orthorhombic La₂Ni₂Au [Immm, No. 71] by ML-r²SCAN => reflectance (550 nm) 55.2 %